# Machine-learning estimates for known or invented materials (not calculations)

Pt, dilute Ir impurity by ML-DFT-r2SCAN => solution energy E_sol (elemental solute reference) 0.07 eV